Estimates, from a fitted model

Columns: ML-estimated Young's modulus [GPa]; ML-estimated temperature of fusion [kelvins]
Co$_{0.2}$Ta$_{0.8}$C | 405 2773
Er0.9Tm0.1Si1.67 | 142 1749
Dy$_{0.1}$Yb$_{3.9}$Ni$_{2}$In$_{0.97}$Ge$_{4}$ | 103 1422
Gd0.08La0.92Ge2Au2 | 93 1423
Ti$_{0.97}$B$_{1.97}$N$_{0.03}$ | 576 3461
Ni$_{1.19}$Pt$_{0.81}$ | 221 1695
RbRh$_{2}$Si$_{2}$ | 77 1464
Mg$_{3}$Pd$_{2}$ | 91 1178
Zr$_{0.05}$Ti$_{2.95}$Al$_{1.1}$C$_{1.8}$ | 288 2345
CdSiSm | 126 1576
YFe$_{2}$Si$_{1.84}$Pb$_{0.16}$ | 171 1724
Ta$_{0.5076}$Fe$_{0.3}$Al$_{0.16}$Ru$_{0.0324}$ | 243 1866
Ti$_{0.37}$W$_{0.63}$C | 513 3054
Ti$_{0.7}$V$_{0.3}$Si | 274 1972
ordered Ta$_{0.8}$Nb$_{0.2}$C | 506 3897
Ba$_{0.02}$CrO$_{3}$Y$_{0.98}$ | 259 2682
HfN$_{4}$SiZr$_{4}$ | 323 2777
In$_{2}$Pd$_{5}$ | 138 1476
Sc$_{0.16}$Yb$_{1.84}$Si$_{2}$O$_{7}$ | 189 2171
Ni4O3 | 171 1691
AsB$_{2}$Ba$_{2}$N$_{5}$ | 100 1534
Ni$_{0.83}$Mn$_{0.17}$ | 214 1631
NbO$_{6}$YZn$_{2}$ | 178 1810
Zr$_{2}$AlC$_{0.8}$N$_{0.2}$ (P6$_{3}$/mmc, #194) | 229 2234
K0.96Sb0.04 | 2.74 380
GaHfPTi$_{3}$ (P6$_{3}$/mmc, #194) | 221 1921
C$_{5}$CaHfMgTiV | 265 2242
B$_{6}$Ti | 269 2340
B$_{3}$Ni$_{7}$Pr$_{2}$ | 176 1520
Ca$_{3}$FeN$_{3}$ | 114 1547
Ba0.92Ni4Sb9.08Sn2.92 (Im-3) | 109 1105
C$_{4}$PSiTi$_{6}$ | 336 2620